Neither calculated nor measured, every value below is a machine-learned model's estimate of what the named method would find. Some random noise has been added.

[ML-predicted r²SCAN] The energy of segregation (dopant at the optimal interface site minus dopant in the semiconductor) for the LaGe (relaxed from COD 7222537)/SiGe(001) heterointerface hosting carbon substituting for Si (remark: an idealized interface) is -0.3 eV.
Q: What is the ML-predicted r²SCAN segregation energy (dopant energy at the best interface site minus that inside the semiconductor) for the magnesium-on-Si substitution where YNi meets Si(001) (remark: an idealized interface)? A: -1.97 eV.
Using ML-predicted r²SCAN, we find that the bulk-to-interface segregation energy for antimony at a site normally held by Si in the interfacial region of HfIr3/SiGe(110) (remark: an idealized interface) is about -0.9 eV.
In this work, the segregation energy (minimum dopant energy over interface sites minus its energy within the semiconductor) for the ScIn3/SiGe(001) heterointerface hosting the Al_Si substitutional defect (remark: an idealized interface) at the ML-predicted r²SCAN level is -0.9 eV.
